These calculated values have been blurred a little, so none is exact

Compound, Symmetry, System, Functional, Acceptor ionization energy (-1/0) [eV]
monoclinic HfO2, "P21/c, #14", nearest-neighbor Nb_Hf–La_Hf pair, approximate HSE06, 3.73